Estimates for ideal, clean interfaces

{"compound": "CaGeN₂(001) covered by TiAl₃(001)", "method": "ML-estimated r2SCAN+rVV10", "remark": "this method failed a lab check: work of separation", "interface separation energy [J m-2]": 2.7}